According to ML-r²SCAN on a learned potential's paths, Zn migration by the vacancy mechanism in ZrCrZn2In (space group Amm2) (path: the easiest) has a migration energy ΔE_m of 0.59 eV.
According to ML-HSE06 on a learned potential's paths, O migration by the vacancy mechanism in AlVO4 (space group Pbcn) (charge: -2, path: the easiest) has a migration energy ΔE_m of 0.98 eV.